Machine-learning estimates, not calculations

monoclinic HfO2, lithium at a hafnium site next to an extra, interstitial hydrogen atom by ML-estimated HSE06 (remark: shallow levels aren't counted) => +1/0 level, VBM-referenced 0.77 eV
zinc-blende AlAs, single C atom replacing As in the first coordination shell of Cl at an interstitial site by ML-predicted HSE06 (remark: shallow levels aren't counted) => transition level for 0/-2 relative to the VBM 1.79 eV
theta-Al2O3 (C2/m), Cl interstitial and the Mg-on-Al substitution on neighbouring sites by surrogate HSE06 (remark: shallow levels aren't counted) => +1/0 level relative to the VBM 0.73 eV
α-quartz SiO2, Nb on Si's site next to Y on Si's site by ML-HSE06 (remark: shallow levels aren't counted) => ε(0/-1) − E_V 5.56 eV